Estimates for ideal, clean interfaces

| crystal | method | remark | work of interfacial separation [J/m^2] |
|---|---|---|---|
| film of Fm-3m DyH2 (111) on I-4 Ni3P (100) | surrogate r2SCAN+rVV10 | - | 2.5 |
| film of Pnma HfSi (210) on P-3m1 Rb2PtC2 (10-10) | surrogate r2SCAN+rVV10 | this method failed a lab check: work of separation | 0.4 |
| film of Fm-3m LaSe (100) on F-43m AlSb (110) | surrogate r2SCAN+rVV10 | this method failed a lab check: work of separation | 1 |
| film of Pm-3n Cr3Si (110) on Pnma Pt2Ge3 (100) | surrogate r2SCAN+rVV10 | - | 4.6 |
| film of P6_3/mmc Zr (0001) on P6_3/mmc Hf2S (10-10) | surrogate r2SCAN+rVV10 | - | 3.2 |
| film of I4/mmm Y2BiO2 (101) on Fm-3m ThN (100) | surrogate r2SCAN+rVV10 | - | 1.7 |
| film of I4/mmm Dy2O2Te (102) on R3m InSe (0001) | surrogate r2SCAN+rVV10 | - | 0.3 |
| film of P-3m1 Co2AlSi2 (0001) on Fm-3m Tl2PtCl6 (111) | surrogate r2SCAN+rVV10 | this method failed a lab check: work of separation | 0.5 |